Gd7Ga in Pm-3 by ML-DFT-r2SCAN → solar-weighted absorptance of an optically thick sample 42.3 %
Y4NiGe3 in P4/mmm by ML-DFT-r2SCAN → solar-weighted absorptance of an optically thick sample 48.2 %